Estimates, from a fitted model

Columns: ML-estimated unit-cell parameter c [nm]; ML-estimated T_m [K]; ML-estimated elastic modulus E [GPa]; ML-estimated linear thermal expansion coefficient [10⁻⁶ K⁻¹]
AgErS2 (R-3m, rhombohedral) is 1.326 1518 64 12
R-3 Nd11Mn3O18 is 0.857 2208 153 10
Zr5Cu0.953Sn2.85Ge0.15 (P63/mcm, hexagonal) is 0.561 1981 168 11
Ta1.0197Nb0.0103Se2 (P-6m2, hexagonal) is 1.504 1654 68 11
GdMoN3 (R3c, rhombohedral) is 1.165 1765 180 9
P6/mmm NdO2 is 0.515 2355 160 12
LiZn4S4Cl (P4/n, tetragonal) is 0.901 1429 63 13
Sr2Zn2FeAs2O2 (I4/mmm, tetragonal) is 2.259 1536 103 16
R-3m Ce2SiI2 is 2.270 1350 33.3 19
LaFeGeH (P4/nmm, tetragonal) is 0.709 1330 108 14
TmGa2Os2 (I4/mmm, tetragonal) is 0.903 1947 166 9
Ga4Hf2Tb (I4/mmm, tetragonal) is 0.606 1690 153 12
P42/n ZnH24IrC20As8F6 is 0.660 499 15.0 25
AsCaLi (P63/mmc, hexagonal) is 0.732 1607 88 17
P41212 Bi2B5F21 is 1.138 522 32.2 25
W0.96Mo0.04As2 (P63/mmc, hexagonal) is 0.671 1734 243 8
Sr2Sn2CoO7 (P-421m, tetragonal) is 0.571 1832 110 11
Sr0.84Ca0.16MoO4 (I41/a, tetragonal) is 1.210 1707 88 13
Mg4Ni7Yb23 (P63mc, hexagonal) is 0.670 850 42.3 19
LaMg3As3 (P63/mmc, hexagonal) is 1.462 1624 87 12
MnH7P3NO6 (P63, hexagonal) is 0.926 660 39.7 20
BaSc18Fe3O38 (R-3, rhombohedral) is 1.177 1938 196 8
Mg3STe2 (P-3m1, trigonal) is 0.894 1491 42.1 6.6
Tb2Ge3Li (P6/mmm, hexagonal) is 0.583 1566 111 14
TbCo6Ge4 (R-3m, rhombohedral) is 0.812 1538 214 11
MgRuF6 (R-3, rhombohedral) is 1.323 922 56 21
FeCr(BO3)2 (R-3, rhombohedral) is 1.496 1592 254 6.7
P4/nmm LuCu4As3 is 0.768 1274 84 17
I4mm NdRuGe3 is 0.982 1474 122 12
Tm2MgGe2 (P4/mbm, tetragonal) is 0.4146 1880 138 13
Gd3InSrS7 (P63, hexagonal) is 0.765 1659 81 12
KInO2 (P63/mmc, hexagonal) is 1.585 1831 136 13